Surrogate-model predictions

At the ML-HSE06 level, Cl on C's site next to Ga on C's site in 4H-SiC (remark: shallow levels aren't counted) shows a distance of the +3/+2 level below the conduction band of 3.06 eV.
According to ML-predicted HSE06, the Fe_Al-V_N pair in wurtzite AlN (remark: shallow levels aren't counted) has a E_C − ε(-1/-2) of 0.53 eV.
At the estimated HSE06 level, the first-neighbour pair formed by the Br-on-O substitution and Be at an interstitial site in bixbyite In2O3 in Ia-3 shows a pair binding energy at total charge +1 of -0.51 eV.
According to estimated HSE06, a Se_Si substitution next to an iron atom at an interstitial site in diamond cubic Si in Fd-3m has a fixed-charge binding energy for Se_Si(0) + Fe_i(0) → Se_Si–Fe_i(0) of 0.57 eV.
At the ML-predicted r2SCAN level, interstitial Sn atoms, q = 0 in In0.5Ga0.5As, with In and Ga in alternate (001) planes (the real alloy is mostly random) shows a rate-limiting migration barrier of 0.61 eV.
At the estimated HSE06 level, substitutional C on the O sublattice paired with Fe at a Hf site in monoclinic HfO2 (remark: shallow levels aren't counted) shows a thermodynamic -3/-4 level above the valence band of 4.39 eV.
At the ML-predicted HSE06 level, a Na interstitial beside a N atom occupying an O site in rutile GeO2 shows a binding energy (positive if they attract) (N_O(+3) + Na_i(+1) → N_O–Na_i(+4)) of -0.66 eV.
At the surrogate HSE06 level, Na on Zr's site next to interstitial H in monoclinic ZrO2 shows a neutral complex dissociation energy of 5.61 eV.